README: all listed values are machine-learned estimates of what the stated method would give and should not be cited as calculations or measurements. Some random noise has been added.

The short answer is that the estimated HSE06 association energy (neutral defects, isolated defects minus complex) for the Au-O pair (AuSi–OSi) in zinc-blende SiGe (an ordered alloy) is about 1.1 eV.
Method: estimated HSE06; property: pairing energy (neutral pair from neutral constituents, energy cost of separating the pair); structure: interstitial Nb next to interstitial Ru in diamond cubic Si (Fd-3m); value: 0.71 eV.
We report the estimated HSE06 trapping energy (energy released when the neutral cluster binds one more neutral interstitial) for gold at an interstitial site trapped by a vacancy decorated with three In on adjacent substitutional sites in Si (silicon) as about 3.3 eV.
The estimated HSE06 result for the pairing energy (neutral defects, isolated defects minus complex) of the N-Zn pair (N_Si–Zn_Si) in Si is 2.29 eV.
Note that the estimated HSE06 pairing energy (isolated defects minus complex) for neutral defects for ruthenium on a lattice site next to manganese on a lattice site in diamond-cubic Ge is about 1.2 eV.
